Formula & Space group & Theory & Remark & Result \\
\hline
Ga₂O₃(11−20) (corundum type)/Ca(111) interface & - & ML-r2SCAN+rVV10 & this method failed a lab check & work of separation 2.7 J/m² \\
TiCuSi & Pnma & ML-r2SCAN & - & plasma frequency 2.7 eV \\
Ba₂InGaS₅ & Cmc2₁ & ML-r2SCAN+rVV10 & - & hole mass 1.8 m_e \\
Cu in the Rh matrix (T = 800 K) & - & ML-r2SCAN & - & free energy of segregation to grain boundaries -0.2 eV \\
Ca₀.₅Pb₀.₅Zr₀.₂₅Hf₀.₇₅O₃/SrZrO₃ heterostructure grown on BaSn₀.₅Ge₀.₅O₃(001) & - & an ML model of a dielectric-dependent hybrid+SOC & this method failed a lab check & electron barrier from the first layer into the second 0.0 eV \\
C₁₁H₁₆Cl₂CuN₄ & P-1 & ML-r2SCAN+rVV10 & - & electron effective mass 27 m_e \\
Y5SeS4 & R-3m & ML-PBEsol & - & bulk modulus 99 GPa \\
PdAu₆Mg & P4/mmm & ML-r2SCAN & - & shear modulus 26 GPa \\